Rough figures, taken from calculations and perturbed at random

According to approximate HSE06, C on Al's site in α-Al2O3 (R-3c) has an acceptor level (0/-1) above Ev of 5.01 eV.
According to approximate HSE06, La on Zr's site next to Y on Zr's site in HfZrO4 (Pc) (an ordered alloy) (remark: the host may rearrange around La_Zr–Y_Zr(+2); the host may rearrange around La_Zr–Y_Zr(+1)) has a double donor level (+2/+1) above Ev of 0.72 eV.